* AlSnAsO4 in P21/c: ML-DFT-r2SCAN r2SCAN high-frequency relative permittivity 4.42
* BaSrMo2O2N4 in Pc: ML-r²SCANh high-frequency dielectric constant ε_∞ 6.67
* LiBa4B3N6 in Im-3m: ML-DFT-r2SCAN r2SCAN high-frequency relative permittivity 4.22
* triclinic nickel(II) metavanadate: ML-HSE06, on the structure from r²SCAN+U high-frequency dielectric constant ε_∞ 5.16
* NaBa4Ga2B8O18Br3 in P42nm: ML-r²SCAN0 high-frequency dielectric constant ε_∞ 2.74
* TiAuIn in F-43m: ML-DFT-HSE06 high-frequency dielectric constant ε_∞ 22.1
* InGaThBr6 in P-31c: ML-DFT-r2SCAN high-frequency dielectric constant ε_∞ 3.89
* Li2AlTa2VO10 in I4/m: ML-DFT-r2SCAN high-frequency dielectric constant ε_∞ 4.45
* trisodium phosphide in P63/mmc: ML-DFT-HSE06 high-frequency dielectric constant ε_∞ 6.08
* LiLaGeO4 in Pbcn: ML-DFT-r2SCAN high-frequency dielectric constant ε_∞ 3.53
* Be2CdSi3As4P2 in Cmm2: ML-r²SCANh high-frequency dielectric constant ε_∞ 9.6
* Cs2PIrBr5O3 in P-1: ML-DFT-HSE06 high-frequency dielectric constant ε_∞ 3.13